compound & space group & functional & coefficient α of the linear-in-k spin splitting in the conduction band [eV Å] \\
\hline
Ge2 Pb1 Se6 Sr3 & I4/mmm, #139 & ML-r2SCAN+SOC & 0.000 \\
Sm$_2$Pt$_2$O$_7$ pyrochlore & - & ML-r2SCAN+SOC & 0.000 \\
Fe2 In1 O12 P3 & R-3c, #167 & ML-r2SCAN+SOC & 0.000 \\
N1 P1 Th1 Zn1 & R-3m, #166 & ML-r2SCAN+SOC & 0.000 \\
Cu2 H14 I2 N4 O14 & C2/c, #15 & ML-r2SCAN+SOC & 0.000 \\
Ag1 Ba2 P1 & R-3m, #166 & ML-r2SCAN+SOC & 0.000 \\
C$_{11}$H$_{10}$Ni$_2$I$_2$N$_2$S & P-1, #2 & ML-r2SCAN+SOC & 0.000 \\
Ba3 Mg1 O6 Pb2 & P2$_1$, #4 & ML-r2SCAN+SOC & 0.236 \\
Hg3Ge3Br4F8 & Pm & ML-r2SCAN+SOC & 0.159 \\
Cs2 F6 Pb1 & P-3m1, #164 & ML-r2SCAN+SOC & 0.000 \\
Be12 C1 N6 O1 & R-3, #148 & ML-r2SCAN+SOC & 0.000 \\
Cs1 Mg1 Se3 Y1 & Cmcm, #63 & ML-r2SCAN+SOC & 0.000 \\
As2 B1 Na3 & Ibam, #72 & ML-r2SCAN+SOC & 0.000 \\
Au2 F8 Ni1 & P2$_1$/c, #14 & ML-r2SCAN+SOC & 0.000 \\
Tl(BrF5)2(HF2) & I4/mcm & ML-r2SCAN+SOC & 0.000 \\
Br3 Cs4 F4 I1 Sr2 & I4/mmm, #139 & ML-r2SCAN+SOC & 0.000 \\